Learned estimates of DFT results for possibly hypothetical materials (not first-principles results):

Q: What does ML-DFT-HSE06 give for Ba4PdSI2 in P2/m, no. 10?
A: The estimated VBM–CBM gap is 0.00 eV.

Q: What does ML-DFT-HSE06 give for MgHg2MnTe4 in P2/c, no. 13?
A: The estimated VBM–CBM gap is 0.92 eV.

Task: estimate the ML-DFT-HSE06 result for CaCd3Ta2N6 in C2/m, no. 12.
Answer: estimated VBM–CBM gap 1.85 eV

Q: What does ML-DFT-HSE06 give for MgMnAlAsO8 in Cmmm?
A: The estimated VBM–CBM gap is 2.48 eV.

Task: estimate the ML-DFT-HSE06 result for NaI in Pm-3m.
Answer: estimated VBM–CBM gap 3.88 eV

Task: estimate the ML-DFT-HSE06 result for Pa2Ge2O9 in Pmmn, no. 59.
Answer: estimated VBM–CBM gap 4.77 eV

Task: estimate the ML model of an optimally tuned hybrid with spin-orbit coupling result for ZnPd2O5 in Cmcm.
Answer: estimated VBM–CBM gap 1.60 eV

Task: estimate the ML-DD-r2SCANH with spin-orbit coupling result for CsScMn3Ge2O12 in P-3m1, no. 164.
Answer: estimated VBM–CBM gap 4.98 eV

Q: What does ML-DFT-HSE06 give for LiSm2GaO in P4/mmm, no. 123 (remark: 4f levels left out)?
A: The estimated VBM–CBM gap is 0.00 eV.

Q: What does ML-DFT-HSE06 give for K3RbCdCl6 in Fdd2, no. 43?
A: The estimated VBM–CBM gap is 5.46 eV.

Q: What does ML-DFT-HSE06 give for InO(OH) (indium oxyhydroxide) in Cmc21, no. 36?
A: The estimated VBM–CBM gap is 3.55 eV.

Task: estimate the ML-DFT-HSE06 result for GaTiN in P4/mmm, no. 123.
Answer: estimated VBM–CBM gap 0.00 eV